Source of all values: a machine-learned model estimating the named method's output, not calculations or measurements. Some random noise has been added.

Next is the S_i defect at the interface between Sc5Si3 and Ge(001) (remark: an idealized interface), where ML-r2SCAN puts the interfacial segregation energy at about -4.0 eV.
We consider a single tungsten interstitial at the interface that SiGe(001) forms with GdSi (remark: an idealized interface), for which the ML-r2SCAN dopant segregation energy is -3.86 eV.
Applied to a substitutional tin atom where La (fcc) meets Si(001) (remark: an idealized interface), ML-r2SCAN gives the dopant segregation energy (best interface site relative to the semiconductor interior, negative if the interface is preferred) as -0.4 eV.
Q: What is the ML-r2SCAN best-site segregation energy for one manganese atom in an interstitial position where amorphous SiO2 meets Si(001) (remark: an idealized interface; a learned potential made the glass)? A: about -0.1 eV.
